| compound | theory | remark | electron barrier [eV] |
|---|---|---|---|
| TiIr/zinc oxide (10-10) interface | ML-r2SCAN with HSE06 band edges | this method failed a lab check | -0.18 |